Estimates from a network trained on simulations for possibly hypothetical materials (not simulated directly):

[ML-PBEsol] Y₄Ga₂O [I4/mmm, No. 139]: ρ(300 K) = 94 uOhm cm
[ML-r2SCAN] Ti₂Co₂In [Cmmm, No. 65]: E_f = -0.26 eV/atom
[ML-r2SCAN] KTh₂S₂Se (0001) surface [P3̄m1, No. 164]: surface energy per unit area = 0.44 J/m2
[ML-r2SCAN] Ca₄CeN₄ (113̄) surface [C2/m, No. 12]: IP = 2.63 eV
[ML-HSE06+SOC] junction between Al₀.₀₆₂₅Ga₀.₉₃₇₅Sb and In₀.₅Al₀.₅As₀.₅₆₂₅Sb₀.₄₃₇₅, (001) orientation, at the in-plane lattice constant of GaSb (remark: this method failed a lab check): barrier height for electrons going from Al₀.₀₆₂₅Ga₀.₉₃₇₅Sb to In₀.₅Al₀.₅As₀.₅₆₂₅Sb₀.₄₃₇₅ = -0.11 eV
[ML-r2SCAN] Pd₅Ag₂Sn (116) surface [I4/mmm, No. 139]: surface energy per unit area = 1.32 J/m2
[ML-r²SCAN+rVV10] a-B₂O₃-SiO₂-ZnO (molar ratio 34.2:41.6:24.2) (remark: a learned potential made the glass): formation energy = -2.53 eV/atom
[ML-r2SCAN] Zn₃CoSe₄ [I4̄2m, No. 121]: E_f = -0.72 eV/atom
[ML-HSE06] InTeSe [C2/m, No. 12]: predicted band gap = 0.49 eV
[ML-r²SCAN+rVV10] Ba₂InSbP [P2₁/m, No. 11]: bulk modulus K = 30.1 GPa
[ML-r²SCAN+rVV10 with HSE06 band edges] Ba₂ZrO₄(001)/Ba₃As₂O₈(0001) interface: barrier height for holes going from Ba₂ZrO₄ to Ba₃As₂O₈ = 1.52 eV
[ML-HSE06] zinc fluorogermanate [P3̄1c, No. 163]: predicted band gap = 7.23 eV
[ML-r2SCAN] BiAlO3 [P21/c] (remark: without LO-TO splitting): highest-frequency Γ mode without LO–TO splitting = 818 1/cm
[ML-r²SCAN with HSE06 band edges] Sr₄Hf₃SnO₁₂ [P1̄, No. 2], Nd atom occupying a Sn lattice site, under the most favorable growth conditions for the defect (remark: further charges may be stable): formation energy with the Fermi level at midgap = 0.29 eV
[ML-r²SCAN+D3] a-Se₆₇Sb₁₇Ge₁₁Si₅ (remark: a learned potential made the glass): formation energy = -0.20 eV/atom
[ML-r2SCAN] Mg₁₆In₉Ga₂Cu₂Ni₄ [Amm2, No. 38]: bulk modulus K = 60 GPa
[ML-HSE06+SOC] junction between Al₀.₀₆₂₅Ga₀.₉₃₇₅As₀.₅₆₂₅Sb₀.₄₃₇₅ and In₀.₈₇₅Al₀.₁₂₅As, (001) orientation, at the in-plane lattice constant of GaAs₀.₆₂₅Sb₀.₃₇₅ (remark: this method failed a lab check): barrier height for holes going from Al₀.₀₆₂₅Ga₀.₉₃₇₅As₀.₅₆₂₅Sb₀.₄₃₇₅ to In₀.₈₇₅Al₀.₁₂₅As = 0.27 eV
[ML-r2SCAN] Ir₂Al₉ [P2₁/c, No. 14], pair of Al_Ir and Ir_Al antisite defects, charge: 0: swap energy ΔE_swap for two nearby atoms = 2.42 eV
[ML-r2SCAN] Ba₇In₄ [P6̄m2, No. 187]: Drude plasma energy ħΩ_p = 1.25 eV
[ML-HSE06] YCuSi [P6₃/mmc, No. 194]: predicted band gap = 0.00 eV
[ML-r²SCAN+rVV10] In₂SbTe₂ [Pm, No. 6]: effective mass of a hole (m*_h) = 0.52 mₑ
[ML-r2SCAN] a-N₅₆Ti₂₂Cu₁₅Ta₇ (remark: a learned potential made the glass; the modulus is about 15% above a fully relaxed glass's): Young's modulus (Y) = 133 GPa
[ML-r2SCAN] a-Si₃₈Ge₃₃As₂₉ (remark: a learned potential made the glass): ε_s = 17.0
[ML-r²SCAN+rVV10 with HSE06 band edges] monolayer SnSe on Pb(100) (remark: this method failed a lab check): n-type Schottky barrier height = 0.65 eV
[ML-r²SCAN+rVV10] VSb₂Te₄ (011̄2) surface [P3̄m1, No. 164]: surface energy per unit area = 0.43 J/m2
[ML-HSE06] Al₇GeNb₇BO₂₈ [P1, No. 1]: predicted band gap = 1.39 eV
[ML-r²SCAN+rVV10 with HSE06 band edges] Fm-3m MgO(100) on P-1 Nb2Se9(001): barrier height for holes going from MgO to Nb₂Se₉ = -0.70 eV
[ML-HSE06] Sr₂ScNbO₆ [Fm3̄m, No. 225], N atom occupying an O lattice site (remark: further charges may be stable): charge-state transition level (0/−) referenced to the VBM = 1.61 eV
[ML-r²SCAN+U] BaCrAsO₆ (112̄0) surface [P312, No. 149]: surface energy per unit area = 0.66 J/m2
[ML-r2SCAN] Sn3N4 [P63/m]: α_V/3 at room temperature = 1.7 ppm/K
[ML-r2SCAN] TaPd₉Ag₂ [P4/mmm, No. 123]: E_f = -0.23 eV/atom
[ML-r²SCAN with hybrid band edges] Hf₀.₆Be₀.₄O₁.₆ in contact with GaN (remark: a learned potential made the glass; this method failed a lab check): ΔE_c (Hf₀.₆Be₀.₄O₁.₆ relative to GaN) = 2.15 eV